| formula | symmetry | method | refractive-index anisotropy at 589 nm |
|---|---|---|---|
| Cr3Ti(FeO4)4 | Pm | ML-r2SCAN+U shifted to the HSE06 gap | 0.41 |
| Sr9Mg2Si4Sb6O34 | R3m | ML-r2SCAN shifted to the HSE06 gap | 0.0084 |
| H8IBrN2 | P-1, No. 2 | ML-r2SCAN+rVV10 shifted to the HSE06 gap | 0.064 |
| C8H8Cl2O2 | P21/c | ML-r2SCAN+rVV10 shifted to the HSE06 gap | 0.29 |
| Ba8As5I | I-4 | ML-r2SCAN+rVV10 shifted to the HSE06 gap | 0.152 |
| HgRbF4 | C2/c, No. 15 | ML-r2SCAN shifted to the HSE06 gap | 0.40 |
| MoCd2BeSc6O15 | C2/c, No. 15 | ML-r2SCAN shifted to the HSE06 gap | 0.044 |
| potassium metastannate | P6_3/mmc, No. 194 | ML-r2SCAN shifted to the HSE06 gap | 0.054 |
| PaCsBr6 | R-3m, No. 166 | ML-r2SCAN shifted to the HSE06 gap with spin–orbit coupling | 0.0097 |
| LaZnCsTe3 | Cmcm, No. 63 | ML-r2SCAN+rVV10 shifted to the HSE06 gap | 0.247 |
| NpSr2Cs3O6 | C2/m, No. 12 | ML-r2SCAN shifted to the HSE06 gap with spin–orbit coupling | 0.046 |
| Bi2Y4Se9 | P-3c1, No. 165 | ML-r2SCAN shifted to the HSE06 gap with spin–orbit coupling | 0.121 |